Output of a DFT surrogate for real and hypothetical materials.

## ZrIr3/InAlAs2 (001)
ML-r2SCAN with HSE06 band edges results
remark: this method failed a lab check
n-SBH: 0.56 eV

## vanadium copper phosphide (VCu3P2) (Pmc2_1, orthorhombic)
ML-DFT-r2SCAN results
heat of formation: -0.31 eV per atom

## Ti3Ir gate electrode on hafnium oxide, interfacial oxygen 4.5 nm⁻²
ML-DFT-r2SCAN results
remark: a learned potential made the glass
unrelaxed Wad: 4.02 J m⁻²

## Ti6TaPd9 (P4mm)
ML-DFT-r2SCAN results
estimated E_gap: 0.00 eV

## monolayer ZrS2 on VTe2
ML-r2SCAN+rVV10 with HSE06 band edges results
remark: this method failed a lab check
n-SBH: 0.27 eV

## Sc4Ir2PtZn (R-3m)
ML-DFT-r2SCAN results
plasma frequency: 4.55 eV

## (102)-oriented GaSeI surface (Pnma, orthorhombic)
ML-DFT-r2SCAN results
ionisation energy: 6.13 eV

## germanium selenide monolayer supported on bismuth (0001)
ML-r2SCAN+rVV10 results
work per unit area to rigidly separate the interface: 0.40 J m⁻²

## amorphous GeSiAsSe (atomic ratio Ge:Si:As:Se = 4:13:4:79)
ML-r2SCAN+D3 results
remark: a learned potential made the glass
estimated band gap (tail states excluded): 1.84 eV

## amorphous Si–Ta–Y–Sc–O–N (17.5 at.% Si, 11.4 at.% Ta, 5.7 at.% Y, 1.1 at.% Sc, 45.7 at.% O and 18.7 at.% N)
an ML model of a learned potential results
specific mass: 5.00 g/cm3

## praseodymium scandium sulfide (PrScS3) (P-1, triclinic), Sc and S on each other's sites, charge: 0
ML-r2SCAN+rVV10 results
E_f (close antisite pair): 7.03 eV

## C8H12Cl4Se (C2/c, monoclinic)
ML-r2SCAN+rVV10 results
electron effective mass m*: 2.8 m_0

## Ti12H16CoN6O2S2 (P-1, triclinic)
ML-DFT-HSE06 results
estimated E_gap: 0.13 eV

## nickel fluoride (101) grown on barium cobaltite (10-10) (P6_3/mmc)
ML-r2SCAN+rVV10 with HSE06 band edges results
valence band lineup (film measured from the substrate): -1.29 eV

## Im-3m Li(110) on P4/mmm NbRu(101)
ML-r2SCAN+rVV10 results
remark: this method failed a lab check
separation work: 2.18 J m⁻²

## Nb3Ga/zinc selenide (110)
ML-r2SCAN with HSE06 band edges results
remark: this method failed a lab check
n-SBH: 0.82 eV

## Cu3Bi6Pd6Pt2Au5 (C2/m), Au migration by the interstitial mechanism, path: the easiest
ML-r2SCAN on a learned potential's paths results
barrier height for migration: 0.38 eV

## P63/mmc Co(0001) on C2/m As2Te3(100)
ML-r2SCAN+rVV10 results
remark: this method failed a lab check
separation work: 1.53 J m⁻²

## cesium cadmium titanium oxide (Cs2CdTi2O6) (Fdd2, orthorhombic)
ML-DFT-r2SCAN results
heat of formation: -2.56 eV per atom

## Ni4Mg5 intermetallic (Immm, orthorhombic)
ML-DFT-r2SCAN results
modulus of rigidity (G): 41.9 GPa

## amorphous NiGeTe (atomic ratio Ni:Ge:Te = 23:8:69)
ML-DFT-r2SCAN results
remark: a learned potential made the glass
DC dielectric constant: 26.5

## platinum (111)–Ti-terminated orthorhombic perovskite-type calcium titanate (010) interface
ML-r2SCAN+rVV10 with HSE06 band edges results
n-SBH: 1.11 eV

## Mo3Nb intermetallic (Fm-3m, cubic), (110)-oriented surface
an ML model of the study of adsorption in HSE06 (starting from r2SCAN's structures) results
energy of oxygen adsorption with the Heyd–Scuseria–Ernzerhof (HSE06) functional: -1.91 eV

## francium niobium gallium oxide (FrNbGa2O6) (Pmn2_1, orthorhombic)
ML-DFT-r2SCAN results
heat of formation: -2.33 eV per atom

## Li3Mg5GeSb3 (R32, rhombohedral)
ML-DFT-r2SCAN results
heat of formation: -0.57 eV per atom

## Ca2SnO4 (Pbam), Br on O's site
ML-r2SCAN with HSE06 band edges results
remark: further charges may be stable
(0/1-) charge transition level above the VBM: 4.22 eV

## Fe3Ir (P-1), (001) surface
ML-DFT-r2SCAN results
WF: 4.62 eV

## (101)-oriented germanium(II) sulfide surface (Pnma, orthorhombic), from the bulk band edges
ML-DFT-HSE06 results
ionisation energy: 5.32 eV

## amorphous Si–Al–O–N (22.6 at.% Si, 18.5 at.% Al, 31.3 at.% O and 27.7 at.% N)
ML-DFT-r2SCAN results
remark: a learned potential made the glass
DC dielectric constant: 8.0

## amorphous SiO2/HfO2 with an oxide layer of 50% Dy and 50% Zr, at 10.9×10¹⁴ cations/cm²
ML-DFT-r2SCAN results
remark: a learned potential made the glass; this method failed a lab check; the HfO2 is largely crystalline
threshold voltage shift ΔVth: -0.233 V

## (10-11)-oriented Al2(SN2)3 surface (R-3c, rhombohedral)
ML-r2SCAN+rVV10 results
surface energy per unit area: 0.75 J m⁻²

## platinum dibismuthide/Ga2AsP (001)
ML-DFT-r2SCAN results
γ_int: 0.86 J m⁻²